crystal	theory	remark	electron injection barrier [eV]
hexagonal Zr (0001)/defect chalcopyrite ZnAl2Se4 (100) interface	ML-r2SCAN+rVV10 with HSE06 band edges	this method failed a lab check	1.46
Pnma Ni3B(001) on P42/mnm CoF2(110)	ML-r2SCAN+rVV10 with HSE06 band edges	this method failed a lab check	2.77
body-centered cubic Li (110)/monoclinic HgCdO2 (100) interface	ML-r2SCAN+rVV10 with HSE06 band edges	this method failed a lab check	-0.14
Fm-3m Cu(100) on F-43m InAs(110), fit 3	ML-r2SCAN+rVV10 with HSE06 band edges	this method failed a lab check	-0.37
cubic Fe (111)/trigonal CaZn2P2 (0001) interface	ML-r2SCAN+rVV10 with HSE06 band edges	this method failed a lab check	0.68
orthorhombic PdGe (101)/orthorhombic MgB7 (001) interface	ML-r2SCAN+rVV10 with HSE06 band edges	this method failed a lab check	1.00
orthorhombic WP2 (010)/orthorhombic perovskite YScO3 (001) interface	ML-r2SCAN+rVV10 with HSE06 band edges	this method failed a lab check	2.93
cubic YH2 (111)/rhombohedral Y6WO12 (10-11) interface	ML-r2SCAN+rVV10 with HSE06 band edges	this method failed a lab check	0.29
C2/m Pt3Si(110) on P21/c La2Si2O7(001)	ML-r2SCAN+rVV10 with HSE06 band edges	this method failed a lab check	3.75
monoclinic Ni3Sn4 (001)/cubic CaSe (100) interface	ML-r2SCAN+rVV10 with HSE06 band edges	this method failed a lab check	1.11
P21/c Pt5Se4(001) on Cmce Ba5Sb4(100)	ML-r2SCAN+rVV10 with HSE06 band edges	this method failed a lab check	0.45
orthorhombic CrB (010)/trigonal Hf2N2S (0001) interface	ML-r2SCAN+rVV10 with HSE06 band edges	this method failed a lab check	0.13